Estimates, from a fitted model

# ML-estimated lattice constant [Å]; ML-estimated volume per atom [Å^3]; ML-estimated Youngs modulus [GPa]; ML-estimated room-temperature thermal conductivity [W/(m K)]
P6_3/mmc KAgTe: 4.738 31 37.1 1.20
R-3 Tl6SeO12: 9.79 13.7 84 2.25
P6/mmm NdGaCo3.6Ni0.4: 4.991 14.7 131 11.3
P-3m1 Mg(ZnAs)2: 4.050 19.5 80 2.40
Fd-3m Sb2ZnS4: 10.15 24 39.0 1.09
R-3m KNiS2: 4.442 22 45.1 2.92
R3m Pb2Sc0.6Nb1.4O6: 5.174 13.7 118 1.12
P-3m1 PdP2O6F2: 6.054 13.1 45.4 4.78
Fm-3m AuLa3: 8.18 32 41.3 5.9
Fm-3m PbS0.2Se0.8: 6.194 28 68 1.42
I4/mmm YHfSb: 4.186 25 105 10.7
P-3m1 Ag0.1Sn0.75Ge0.25Se2: 5.733 27 36.1 0.88
Fm-3m Ba2PrTaO6: 7.33 15.9 151 1.86
P6/mmm Mg(CuSb)6: 6.233 19.6 92 23.4
P3c1 Mn3Nb2NiO9: 5.351 11.3 160 2.55
P6_3/mcm Be10Si3Sr7: 5.596 21 80 3.49